Properties predicted by machine learning for possibly hypothetical materials (not simulated directly)

Task: estimate the ML-r2SCAN meta-GGA result for the Sr/β-Ga2O3 (100) contact.
Answer: interfacial energy per unit area (γ_int) -5.07 J m-2

Q: What does ML-r2SCAN meta-GGA give for the Zr3Ga2/Ga2AsP (001) contact?
A: The interfacial energy per unit area (γ_int) is -0.28 J m-2.

Q: What does ML-r2SCAN meta-GGA give for the PdSb2/AlP (110) contact?
A: The interfacial energy per unit area (γ_int) is 1.07 J m-2.

Q: What does ML-r2SCAN meta-GGA give for Ni4B3 on ZnTe(001)?
A: The interfacial energy per unit area (γ_int) is 1.42 J m-2.

Q: What does ML-r2SCAN meta-GGA give for the NbPtSi/GaP (001) contact?
A: The interfacial energy per unit area (γ_int) is 1.23 J m-2.

Q: What does ML-r2SCAN meta-GGA give for the Zn/GaN (0001) contact?
A: The interfacial energy per unit area (γ_int) is 1.11 J m-2.

Task: estimate the ML-r2SCAN meta-GGA result for Hf2Ga on CdZnTe2(110).
Answer: interfacial energy per unit area (γ_int) 0.55 J m-2

Task: estimate the ML-r2SCAN meta-GGA result for the RhGe/CdS (000-1) contact.
Answer: interfacial energy per unit area (γ_int) 1.11 J m-2

Task: estimate the ML-r2SCAN meta-GGA result for CuAl2 on GaN(10-10).
Answer: interfacial energy per unit area (γ_int) -0.04 J m-2

Q: What does ML-r2SCAN meta-GGA give for the PtTe2/GaN (0001) contact?
A: The interfacial energy per unit area (γ_int) is 1.40 J m-2.

Q: What does ML-r2SCAN meta-GGA give for the ScCu2Ga/ZnS (001) contact?
A: The interfacial energy per unit area (γ_int) is -0.62 J m-2.

Q: What does ML-r2SCAN meta-GGA give for the Re2P/InP (110) contact?
A: The interfacial energy per unit area (γ_int) is 1.41 J m-2.

Q: What does ML-r2SCAN meta-GGA give for the YIr2/ZnS (001) contact?
A: The interfacial energy per unit area (γ_int) is -0.12 J m-2.

Q: What does ML-r2SCAN meta-GGA give for the Au3Zn/4H-SiC (0001) contact?
A: The interfacial energy per unit area (γ_int) is 1.43 J m-2.

Q: What does ML-r2SCAN meta-GGA give for the HfW2/α-Ga2O3 (11-20) contact?
A: The interfacial energy per unit area (γ_int) is -3.42 J m-2.

Q: What does ML-r2SCAN meta-GGA give for the YC2/AlSb (001) contact?
A: The interfacial energy per unit area (γ_int) is -0.02 J m-2.